At the ML-r²SCAN level, Na₂TiS₃ (space group C2/m, monoclinic) shows a hole effective mass m_h* of 0.83 m_0.
At the ML-r²SCAN level, the Tm₅Nb₄Ge₁₀ (101) surface (space group P4/mbm, tetragonal) shows an E_surf of 1.45 J m⁻².
At the ML-r²SCAN level, Mg₆Zr₂In₈N₉ (space group Cm, monoclinic) shows an estimated band gap of 0.00 eV.
At the ML-r²SCAN level, melt-quenched amorphous Zr–Al–B–O (16.8 at.% Zr, 11 at.% Al, 8.8 at.% B and 63.4 at.% O) (remark: a learned potential made the glass) shows a DC dielectric constant of 14.0.
At the ML-r²SCAN+rVV10 with HSE06 band edges level, tetragonal CuAlSe₂(110)/hexagonal MoSe₂(0001) shows a valence band offset E_v(CuAlSe₂) − E_v(MoSe₂) of -0.56 eV.
According to an ML model of a dielectric-dependent hybrid+SOC, a β-AlₓIn₁₋ₓGaO₃ (x = 0.75)/β-(AlₓGa₁₋ₓ)₂O₃ (x = 0.625) heterostructure grown on β-Al₁.₅In₀.₂₅Ga₀.₂₅O₃(010) (remark: this method failed a lab check) has a valence band offset E_v(β-Al₀.₇₅In₀.₂₅GaO₃) − E_v(β-Al₁.₂₅Ga₀.₇₅O₃) of 0.12 eV.
According to ML-r²SCAN, a neutral missing P atom in Mn₂P (space group Fd-3m, cubic) (P-rich chemical potentials) has an energy of formation of 2.72 eV.
At the ML-r²SCAN level, Nd₂Dy₂Y₂Ir₃Pt₃ (space group R-3m, rhombohedral) shows a shear modulus of 41.5 GPa.
According to ML-r²SCAN, Cs₂TiGe₃O₉ (space group P6₃/m, hexagonal) (T/K = 300) has an isotopically pure lattice thermal conductivity of 1.90 W/(m·K).
At the ML-r²SCAN level, Sc₁₄MgHf (space group P4/mmm, tetragonal) shows a plasma energy of 1.75 eV.
At the ML-r²SCAN+rVV10 level, UO₂(MoO₄) (space group P2₁/c, monoclinic) shows a shear modulus of 22.8 GPa.
At the ML-HSE06+SOC level, a CdSe/In₀.₉₃₇₅Ga₀.₀₆₂₅As₀.₁₈₇₅P₀.₈₁₂₅ heterostructure grown on InAs₀.₃₁₂₅P₀.₆₈₇₅(110) (remark: this method failed a lab check) shows a valence band offset E_v(CdSe) − E_v(In₀.₉₃₇₅Ga₀.₀₆₂₅As₀.₁₈₇₅P₀.₈₁₂₅) of -0.39 eV.